Neural-network predictions for possibly hypothetical materials (not calculations)

Crystal & Symmetry & Case & Method & Remark & Result \\
\hline
cubic Mg₃GaN & No. 221 & - & ML-r²SCAN & - & unscreened plasma frequency 5.4 eV \\
Na2ScAl3Se6Br6 & P1 & - & ML-HSE06 & - & predicted E_g 2.8 eV \\
cubic Ca₇MnO₈ & No. 225 & - & ML-r2SCAN+U & - & elastic shear modulus 82 GPa \\
rhombohedral Sr₇Zr(BO₃)₆ & No. 148 & N substituting for O & ML-DD-RSH-CAM & further charges may be stable & acceptor ionization energy (0/-1) 3.8 eV \\